Output of a DFT surrogate for known or invented materials:

the NaTaO3/LaAlO3 interface, strained to SrTiO3 (001) was studied in an ML model of a dielectric-dependent hybrid + spin-orbit coupling (remark: this method failed a lab check), where its VBM of NaTaO3 relative to LaAlO3 equals -0.31 eV.
the YLuO3/KNbO3 interface, strained to La0.5Y0.5Ga0.25Sc0.75O3 (001) was studied in an ML model of a dielectric-dependent hybrid + spin-orbit coupling (remark: this method failed a lab check), where its VBM of YLuO3 relative to KNbO3 equals 0.29 eV.
Within an ML model of a dielectric-dependent hybrid + spin-orbit coupling, the SrSn0.75Ti0.25O3/SrZr0.25Sn0.75O3 interface, strained to PbTiO3 (001) (remark: this method failed a lab check) is found to have a VBM of SrSn0.75Ti0.25O3 relative to SrZr0.25Sn0.75O3 of 0.23 eV.
Within an ML model of a dielectric-dependent hybrid + spin-orbit coupling, the β-Al0.25In0.25Ga1.5O3/β-Al0.75Ga1.25O3 interface, strained to β-Al0.5Ga1.5O3 (010) (remark: this method failed a lab check) is found to have a VBM of β-Al0.25In0.25Ga1.5O3 relative to β-Al0.75Ga1.25O3 of 0.02 eV.
the Ba0.5Sr0.5HfO3/K0.5Ag0.5NbO3 interface, strained to BaSnO3 (001) was studied in an ML model of a dielectric-dependent hybrid + spin-orbit coupling (remark: this method failed a lab check), where its VBM of Ba0.5Sr0.5HfO3 relative to K0.5Ag0.5NbO3 equals -0.77 eV.
Within an ML model of a dielectric-dependent hybrid + spin-orbit coupling, the β-Ga2O3/β-AlIn0.25Ga0.75O3 interface, strained to β-Al0.25Ga1.75O3 (010) (remark: this method failed a lab check) is found to have a VBM of β-Ga2O3 relative to β-AlIn0.25Ga0.75O3 of 0.07 eV.
Within an ML model of a dielectric-dependent hybrid + spin-orbit coupling, SrTiO3/AgNb0.75Sb0.25O3 on SrHf0.25Ge0.75O3(001) (remark: this method failed a lab check) is found to have a VBM of SrTiO3 relative to AgNb0.75Sb0.25O3 of -0.37 eV.
Within an ML model of a dielectric-dependent hybrid + spin-orbit coupling, the β-In0.25Ga1.75O3/β-Al0.25In0.25Ga1.5O3 interface, strained to β-Al0.5Ga1.5O3 (001) (remark: this method failed a lab check) is found to have a VBM of β-In0.25Ga1.75O3 relative to β-Al0.25In0.25Ga1.5O3 of 0.00 eV.